Estimates for ideal, clean interfaces

hexagonal Ti2AlC (0001) deposited on B20 PdGa (100) | surrogate r2SCAN+rVV10 | ideal work of separation 3.72 J/m²
hexagonal Co (0001) deposited on orthorhombic ZnSiN2 (100) | surrogate r2SCAN+rVV10 (remark: this method failed a lab check: work of separation) | ideal work of separation 2.51 J/m²
hexagonal MoTe2 (0001) deposited on rhombohedral BaGeF6 (11-20) | surrogate r2SCAN+rVV10 | ideal work of separation 0.21 J/m²
cubic TaC (100) deposited on α-Al (110) | surrogate r2SCAN+rVV10 | ideal work of separation 1.68 J/m²